In place of calculations or measurements, all entries below give a machine-learned model's estimate of what the named method would yield. Some random noise has been added.

Using estimated DFT (r2SCAN), we find that the relaxed interfacial work of separation for rutile-type TiO₂(101) coated with Co(0001), with C at 0.13 monolayer coverage at the boundary (remark: not checked against measurements) is about 1.2 J/m2.
For Sn(100) on rock salt-type TaN(110) with 4.9e14 atoms/cm² of Cl between them (remark: this method has passed no lab check, and failed one on pairs that react), estimated r2SCAN+rVV10 gives the separation energy per unit area (after relaxation, impurity kept on the side that minimizes the energy) as 0.3 J/m2.
Turning to Sb(0001) on Ta-terminated Ta₂N(0001) with 6.2e14 Mn atoms per square centimetre trapped beneath the film (remark: this method has passed no lab check, and failed one on pairs that react), the estimated r2SCAN+rVV10 relaxed interfacial work of separation amounts to 3.2 J/m2.
Based on estimated r2SCAN+rVV10, the film-substrate work of separation (including relaxation, with the impurity remaining on the surface where it is more stable) for an overlayer of Ni(001) on LiTaO₃(112̄0) with 0.14 ML of H at the buried interface (remark: this method failed a lab check: a work of adhesion's change between two substrates) is estimated at 1.9 J/m2.
According to estimated r2SCAN+rVV10, the work of adhesion (energy per area to part the interface into relaxed surfaces, leaving the impurity where the energy is lower) for Pt(111)/IrO₂(110) with 1.4e15 atoms/cm² of Al between film and substrate (remark: this method has passed no lab check, and failed one on pairs that react) equals 3.7 J/m2.
The interfacial work of separation obtained with estimated r2SCAN+rVV10 for the Cu(001)/MgF₂(110) interface after the addition of S at a coverage of 0.38 ML (remark: this method failed a lab check: a work of adhesion's change between two substrates) is 0.45 J/m2.
